Formula & Space group & Case & Functional & Remark & Result \\
\hline
GeHg$_{2}$CdTe$_{4}$ & #121 & Hg vacancy, in the growth limit that most favours this defect & ML-r²SCAN+rVV10 with HSE06 band edges & further charges may be stable & midgap formation energy 0.64 eV \\
Mg$_{2}$(MoO$_{4}$)(OH)$_{2}$ & #15 & H interstitial, in the growth limit that most favours this defect & ML-r²SCAN with HSE06 band edges & further charges may be stable & midgap formation energy 0.42 eV \\
Na$_{2}$CdSnS$_{4}$ & #7 & Cd vacancy, in the growth limit that most favours this defect & ML-r²SCAN+rVV10 with HSE06 band edges & further charges may be stable & midgap formation energy 1.99 eV \\
RbKSn2O3 & I213 & F on O's site, in the growth that favours it most & ML-r²SCAN with HSE06 band edges & further charges may be stable & midgap formation energy 1.25 eV \\
BaWO$_{4}$-II & - & In substitutional on Ba, in the growth limit that most favours this defect & ML-r²SCAN with HSE06 band edges & further charges may be stable & midgap formation energy 0.70 eV \\
takedaite (Ca$_{3}$(BO$_{3}$)$_{2}$) & - & H interstitial, in the growth limit that most favours this defect & ML-r²SCAN with HSE06 band edges & further charges may be stable & midgap formation energy 1.92 eV \\
GaAl3P4 & P-43m & Co on Al's site & an ML model of the study of a defect (r²SCAN, against HSE06's band edges) & further charges may be stable & defect formation energy E$_{f}$ (E$_{F}$ at midgap, most favorable chemical potentials) 1.60 eV \\
KInAl$_{2}$Te$_{4}$ & #97 & H interstitial, in the growth limit that most favours this defect & ML-r²SCAN+rVV10 with HSE06 band edges & further charges may be stable & midgap formation energy 1.57 eV \\
AgZn$_{2}$AlSe$_{4}$ & #121 & Zn antisite on the Ag site, in the growth limit that most favours this defect & ML-r²SCAN with HSE06 band edges & further charges may be stable & midgap formation energy 0.26 eV \\
YLaO$_{3}$ & #62 & O interstitial, in the growth limit that most favours this defect & ML-r²SCAN with HSE06 band edges & further charges may be stable & midgap formation energy -0.17 eV \\
Zn2SiO4 & I-42d & interstitial H & an ML model of the study of a defect (r²SCAN, against HSE06's band edges) & further charges may be stable & defect formation energy E$_{f}$ (E$_{F}$ at midgap, most favorable chemical potentials) 0.50 eV \\
Cu$_{2}$Co$_{3}$O$_{5}$ & #160 & Co antisite on the Cu site, in the growth limit that most favours this defect & ML-r²SCAN with HSE06 band edges & further charges may be stable & midgap formation energy 0.58 eV \\
FrNaCdSe$_{2}$ & #119 & F substitutional on Fr, in the growth limit that most favours this defect & ML-r²SCAN+rVV10 with HSE06 band edges & further charges may be stable & midgap formation energy 1.54 eV \\
Ca3In2P4 & C2/c & interstitial P, in the growth that favours it most & ML-r²SCAN with HSE06 band edges & further charges may be stable & midgap formation energy 1.03 eV \\
Al2HgPSe4 & Pmn21 & P on Al's site, in the growth that favours it most & ML-r²SCAN with HSE06 band edges & further charges may be stable & midgap formation energy 1.39 eV \\
Sr$_{3}$Hf$_{3}$Be$_{2}$ZnS$_{12}$ & #62 & Bi substitutional on S, in the growth limit that most favours this defect & ML-r²SCAN with HSE06 band edges & further charges may be stable & midgap formation energy 1.96 eV \\